ML estimates for real and hypothetical materials:

We ran ML-r2SCAN+rVV10 with HSE06 band edges on P-43m Cu3TaTe4(100) on P63/mmc SrCuAs(0001) and found that its valence offset (film less substrate) is -1.49 eV.
We ran ML-DFT (r2SCAN) on SeAu₆Bi (P-43m, #215) and found that its plasma frequency is 3.66 eV.
When Y₂Ni₂Pb₃W₃O₁₅ (P1, #1) is calculated with ML-r2SCAN+U (remark: without LO-TO splitting), the highest zone-center phonon is 830 cm-1.
We ran ML-DFT (r2SCAN) on a (10-14)-oriented surface of SrLa₂O₄ (R-3m, #166) and found that its ionization potential is 4.43 eV.
We ran ML-DFT (r2SCAN) on the (Ga_Co + Co_Ga) defect complex in VCo₅Ga₂ (P6₃/mmc, #194) (charge: 0) and found that its energy to exchange two nearby atoms is 0.37 eV.
When NaGe3As3 (R3m) is calculated with ML-r2SCAN+rVV10, the formation energy is -0.15 eV/atom.
When Nb3Os on Ge(111) is calculated with ML-r2SCAN with HSE06 band edges (remark: this method failed a lab check), the electron barrier is 0.51 eV.
When the interface of PbHfO₃ with NaSbO₃, strained to PrScO₃ (001) is calculated with an ML model of a dielectric-dependent hybrid + spin-orbit coupling (remark: this method failed a lab check), the hole barrier from the first layer into the second is 1.34 eV.